Surrogate-model predictions

{"formula": "zircon, ZrSiO4", "case": "Ga_int with charge +1", "xc": "ML-estimated r2SCAN", "migration enthalpy [eV]": 0.21}
{"formula": "SiO2", "case": "F_O–V_O complex carrying total charge +3, α-quartz", "xc": "ML-r2SCAN", "long-range migration barrier [eV]": 3.31}
{"formula": "bulk 2H-molybdenum(IV) sulfide", "case": "interstitial vanadium diffusion, +1 charge state", "xc": "ML-r2SCAN meta-GGA", "migration barrier [eV]": 1.07}
{"formula": "Ru", "sg": "P63/mmc", "case": "As_Ru-V_Ru pair, hcp", "xc": "surrogate r2SCAN", "energy barrier for diffusion (excluding formation) [eV]": 1.95}
{"formula": "Sc2O3", "case": "I_O bound to a nearest-neighbour O vacancy carrying total charge +1, bixbyite", "xc": "surrogate r2SCAN", "hopping barrier for long-range diffusion [eV]": 3.73}
{"formula": "Ge", "sg": "Fd-3m", "case": "+2 state of the interstitial Bi atom, diamond-cubic", "xc": "ML-r2SCAN", "migration barrier [eV]": 1.37}
{"formula": "SiGe", "sg": "F-43m", "case": "Cr(i) [0], ordered zinc-blende", "xc": "surrogate r2SCAN", "migration enthalpy [eV]": 0.77}
{"formula": "wurtzite BeO", "case": "interstitial S in the +2 charge state", "xc": "ML-predicted r2SCAN", "rate-limiting migration barrier [eV]": 1.87}
{"formula": "zinc-blende CdTe", "case": "interstitial S atoms with charge -2", "xc": "ML-predicted r2SCAN", "migration enthalpy [eV]": 1.06}
{"formula": "WSe2", "case": "mobile interstitial Fe [0], bulk 2H", "xc": "ML-predicted HSE06", "energy barrier for diffusion (excluding formation) [eV]": 1.02}
{"formula": "SiC", "sg": "F-43m", "case": "Cr migration by the vacancy mechanism, 3C, on C's site, paired with a vacancy of C, charge -2", "xc": "estimated HSE06", "migration barrier [eV]": 4.95}
{"formula": "Cu2O", "sg": "Pn-3m", "case": "interstitial C diffusion, cuprite, charge +4", "xc": "ML-HSE06", "long-range migration barrier [eV]": 1.32}